Estimates, from a fitted model

Columns: ML-estimated highest phonon frequency [meV]; ML-estimated ΔH_f [eV/atom]
Ni2Ir3O8 86.0 -0.97
CaHfS3 47.2 -2.04
Ga0.73Sb1.27Se0.03 27.6 -0.19
ordered Sn0.5Ge0.5Te2 (#36) 27.6 -0.18
NaTa(SiO3)3 145 -3.02
P6/mmm CoC12 193 0.20
In0.68Ga0.32As 30.6 -0.32
SrPdF6 75.1 -2.49
SmV5O14 128 -2.59
PSe0.79Te1.21 (#164) 55.2 -0.03
K3AlP2O8 144 -2.80
Ba3Na8Al2Zn2P8 47.7 -0.80
RbPrW2O8 115 -2.68
Na2ReH9 248 -0.18
HgMoO 73.0 -0.86
Er2Ce2O7 72.3 -3.87
Li3SbSe3 (#198) 42.4 -0.99
K6PbSe4 21.1 -1.17
LiBr0.08Cl0.92 28.6 -2.09
Mg2As0.8Nb1.2O7 124 -2.65
La3I4 20.3 -1.47